Machine-learning estimates, not calculations

When a rhombohedral Ti8C5(01-12)/chalcopyrite CuAlTe2(110) stack is calculated with estimated r2SCAN+rVV10 (remark: this method failed a lab check: work of separation), the ideal work of separation (W_sep) is 1.79 J/m^2.
When an orthorhombic Pd3B(110)/tetragonal Y2Ge2O7(001) stack is calculated with estimated r2SCAN+rVV10 (remark: this method failed a lab check: work of separation), the ideal work of separation (W_sep) is 1.19 J/m^2.
We ran estimated r2SCAN+rVV10 on an α-V3S(110)/tetragonal CoPt(100) stack and found that its ideal work of separation (W_sep) is 3.88 J/m^2.
We ran estimated r2SCAN+rVV10 on a cubic SrHg(100)/orthorhombic Ir2Si(001) stack and found that its ideal work of separation (W_sep) is 2.82 J/m^2.
We ran estimated r2SCAN+rVV10 on a cubic Ag3PO4(100)/rhombohedral Ba2BiSbO6(01-12) stack and found that its ideal work of separation (W_sep) is 1.29 J/m^2.
We ran estimated r2SCAN+rVV10 on Hf(0001) on top of rock salt-type TiC(110) (remark: this method has passed no lab check, and failed one on pairs that react) and found that its separation work is 4.94 J/m^2.
When a rhombohedral NaHoS2(10-14)/trigonal SiO2(10-10) stack is calculated with estimated r2SCAN+rVV10, the ideal work of separation (W_sep) is 1.47 J/m^2.
We ran estimated r2SCAN+rVV10 on P63/mcm Hf5Ge3(10-11) on Pnma Ni2Ge(101) and found that its ideal work of separation (W_sep) is 3.64 J/m^2.
When Pnma BaCO3(001) on R-3m Sr3P2O8(0001) is calculated with estimated r2SCAN+rVV10, the ideal work of separation (W_sep) is 0.69 J/m^2.
We ran estimated r2SCAN+rVV10 on a tetragonal PaAs2(001)/tetragonal CdSnP2(100) stack (remark: this method failed a lab check: work of separation) and found that its ideal work of separation (W_sep) is 1.09 J/m^2.
When a TiO2(110) [P42/mnm]/cubic Ar(111) stack is calculated with estimated r2SCAN+rVV10, the ideal work of separation (W_sep) is 0.17 J/m^2.
We ran estimated r2SCAN+rVV10 on a cubic Ir3Ge7(100)/hexagonal Mg(0001) stack and found that its ideal work of separation (W_sep) is 1.95 J/m^2.
When Fe(110) on top of cubic perovskite-type KTaO3(110) is calculated with estimated r2SCAN+rVV10 (remark: this method failed a lab check: a work of adhesion's change between two substrates), the separation work is 1.24 J/m^2.
When a cubic PrB6(111)/rhombohedral Ga2O3(0001) stack is calculated with estimated r2SCAN+rVV10 (remark: this method failed a lab check: work of separation), the ideal work of separation (W_sep) is 1.35 J/m^2.
When a D0a TaNi3(010)/fcc Ag(110) stack is calculated with estimated r2SCAN+rVV10, the ideal work of separation (W_sep) is 3.24 J/m^2.
When a tetragonal Y2BiO2(001)/tetragonal CuBSe2(110) stack is calculated with estimated r2SCAN+rVV10 (remark: this method failed a lab check: work of separation), the ideal work of separation (W_sep) is 1.89 J/m^2.
When a monoclinic TiO(20-1)/tetragonal CuAlS2(110) stack is calculated with estimated r2SCAN+rVV10 (remark: this method failed a lab check: work of separation), the ideal work of separation (W_sep) is 1.28 J/m^2.
We ran estimated r2SCAN+rVV10 on Pm-3m VIr3(111) on P63/mmc Ti2GaN(0001) and found that its ideal work of separation (W_sep) is 5.99 J/m^2.
When an orthorhombic Cu2SnTe3(101)/tetragonal Ti4O5(101) stack is calculated with estimated r2SCAN+rVV10, the ideal work of separation (W_sep) is 2.14 J/m^2.
When P4/mmm TiAl(101) on R-3m As(0001) is calculated with estimated r2SCAN+rVV10, the ideal work of separation (W_sep) is 1.51 J/m^2.
We ran estimated r2SCAN+rVV10 on Pm-3m CsCl(110) on P-3m1 Nd2O2Se(01-11) and found that its ideal work of separation (W_sep) is 0.47 J/m^2.
When a cubic MgS(100)/cubic GaSb(110) stack is calculated with estimated r2SCAN+rVV10, the ideal work of separation (W_sep) is 0.24 J/m^2.
When a fcc Cu(111)/cubic CsPbF3(110) stack is calculated with estimated r2SCAN+rVV10 (remark: this method failed a lab check: work of separation), the ideal work of separation (W_sep) is 0.56 J/m^2.
When a hexagonal Ta2GaC(0001)/AlB2-type YSi2(11-20) stack is calculated with estimated r2SCAN+rVV10, the ideal work of separation (W_sep) is 3.42 J/m^2.